Compound	Symmetry	Functional	Result
Pt(Ga) alloy at 500 K	-	ML-r²SCAN	free energy of segregation to grain boundaries -0.11 eV
triclinic RbNpI₂Br₆	P1̄	ML-r2SCAN+rVV10	hole mass 4.5 m_e